{"compound": "GaP(110) [F-43m] deposited on CdSe(11-20) [P6₃mc]", "method": "ML-r2SCAN+rVV10", "shortest interatomic distance across the interface [Å]": 2.41}
{"compound": "CsGeI₃(11-20) [R3m] deposited on BAs(110) [F-43m]", "method": "ML-r2SCAN+rVV10", "shortest interatomic distance across the interface [Å]": 2.19}
{"compound": "CaSc₂O₄(001) [Pnma] deposited on ZnO(11-20) [P6₃mc]", "method": "ML-r2SCAN+rVV10", "shortest interatomic distance across the interface [Å]": 1.96}
{"compound": "PdGa(100) [P2₁3] deposited on SiO₂(10-11) [P3₂21], fit 2", "method": "ML-r2SCAN+rVV10", "shortest interatomic distance across the interface [Å]": 1.87}
{"compound": "Pb₂ZrTiO₆(110) [I4mm] [perovskite (100)] deposited on ZnTe(110) [F-43m], fit 2", "method": "ML-r2SCAN+rVV10", "shortest interatomic distance across the interface [Å]": 1.96}
{"compound": "P63/mmc AgCoO2(0001) on I-42d CuInSe2(101)", "method": "ML-r2SCAN+rVV10", "shortest interatomic distance across the interface [Å]": 2.32}
{"compound": "ThNi₂(0001) [P6/mmm] deposited on Ca₃BN₃(110) [P4/mmm]", "method": "ML-r2SCAN+rVV10", "shortest interatomic distance across the interface [Å]": 1.83}
{"compound": "YSi₂(10-11) [P6/mmm] deposited on BaB₂O₄(11-20) [R3c]", "method": "ML-r2SCAN+rVV10", "shortest interatomic distance across the interface [Å]": 1.79}
{"compound": "Im-3m Nb(100) on R-3m KSmS2(10-14)", "method": "ML-r2SCAN+rVV10", "shortest interatomic distance across the interface [Å]": 2.54}
{"compound": "NdHg(110) [Pm-3m] deposited on Ni₃B(010) [Pnma]", "method": "ML-r2SCAN+rVV10", "shortest interatomic distance across the interface [Å]": 2.47}
{"compound": "R-3m Sb2Te3(0001) on F-43m InP(110), fit 3", "method": "ML-r2SCAN+rVV10", "shortest interatomic distance across the interface [Å]": 3.17}
{"compound": "CuInTe₂(001) [I-42d] deposited on BAs(110) [F-43m]", "method": "ML-r2SCAN+rVV10", "shortest interatomic distance across the interface [Å]": 2.18}
{"compound": "Fm-3m Rb2S(110) on P6322 CaTa4O11(11-20)", "method": "ML-r2SCAN+rVV10", "shortest interatomic distance across the interface [Å]": 2.35}
{"compound": "HfGeO₄(001) [I4₁/a] deposited on Si₃Ge(210) [P-4m2] [diamond structure (310)]", "method": "ML-r2SCAN+rVV10", "shortest interatomic distance across the interface [Å]": 1.71}
{"compound": "Co₂AlSi₂(01-11) [P-3m1] deposited on CaO₂(001) [I4/mmm]", "method": "ML-r2SCAN+rVV10", "shortest interatomic distance across the interface [Å]": 1.59}
{"compound": "Rb₂Se₃(010) [Cmc2₁] deposited on Ge₂As₂Te₅(0001) [P-3m1], fit 2", "method": "ML-r2SCAN+rVV10", "shortest interatomic distance across the interface [Å]": 3.44}